Estimates for ideal, clean interfaces

* I4/m Ti5Te4(100) on Fm-3m ScAs(100): surrogate r2SCAN+rVV10 work of separation 0.53 J/m²
* Pm-3m HoRh(110) on P3121 GaPO4(0001): surrogate r2SCAN+rVV10 (remark: this method failed a lab check: work of separation) work of separation 2.86 J/m²